Machine-learning estimates for possibly hypothetical materials (not calculations):

ML-r2SCAN predicts that Nb10Ge6C (space group #162) has a phonon-limited resistivity at 300 K of 56 μΩ cm. ML-r²SCAN+rVV10 gives the (10-14) surface of Sr3(AlO3)2 (space group R-3c) a surface energy of 1.3 J/m2. ML-r²SCAN+rVV10 gives RbAg2AsS4 (space group #121) (at T = 300 K) an isotopically pure lattice thermal conductivity of 0.6 W/(m K). ML-r²SCAN+rVV10 predicts that non-crystalline (ZrO2)0.52(CaO)0.324(Al2O3)0.156 (remark: a learned potential made the glass) has a density of 4.2 g/cm³. ML-HSE06 gives Ta3V3Ga8O22F10 (space group #14) an electronic permittivity of 3.5. ML-r2SCAN gives DyCu4Al8 (space group #139) (remark: 4f levels left out) a predicted band gap of 0.0 eV. ML-r²SCAN+D3 predicts that non-crystalline Ge23Si19Se58 (at.%) (remark: a learned potential made the glass) has a formation energy of -0.3 eV/atom. ML-r²SCAN+rVV10 with HSE06 band edges predicts that F-43m ErAuSn(100) with an I4/mmm ZrAl3(001) overlayer (remark: this method failed a lab check; 4f levels left out) has an electron barrier of 0.2 eV. ML-HSE06 + SOC predicts that a CdTe0.375S0.625/Mg0.4375Cd0.5625Te heterostructure on a (110) CdTe substrate (remark: this method failed a lab check) has a hole barrier from the first layer into the second of 0.0 eV. ML-HSE06 predicts that non-crystalline Te17Se83 (at.%) (remark: a learned potential made the glass) has a predicted gap without tail states of 1.8 eV. ML-r2SCAN gives Sr2(BO3)Br (space group P-3m1) a predicted band gap of 4.3 eV. ML-r2SCAN gives a La2MnN3(11-1) slab (space group #1) a surface energy of 1.1 J/m2.